Estimates, from a fitted model

Table. ML-estimated band gap [eV].
Cs2Si2Hg3S8: 2.95
CoIn0.6Cr1.4Se4: 0.68
Sr2Zn0.99Ni0.01Cu2S2O2: 2.61
EuLu2S4: 1.89
Ba7Sn3Si2Se20H6: 2.04
La5Sb1.5In0.5S9Cl3: 2.57
GdTaS4: 1.49
K2ZnSi2.1Ba0.9S8: 3.77
RbP0.96F0.04PbO4: 4.30
LiSc0.1Bi0.9S2: 0.83
Hg0.99Y0.01O: 2.25
Na5TlFe2O7: 1.99
CeCrHS5: 1.32
Nb3Ag11SnSe15: 1.66
K2Ga3CuSe5.4S0.6: 1.81
CsTi1.55W0.45O6: 3.13
F2: 6.13
MgAg2Ge0.9Si0.1S4: 2.76
Cu2ZnSn0.84Ge0.16S4 (space group I-4): 1.57
TbLu3S6: 2.17
LiOs0.24Nb3Bi3.76O12: 2.69
CdSb4: 0.27
TlBi3O5 (space group Pnma): 2.52
VH6Se4N: 1.35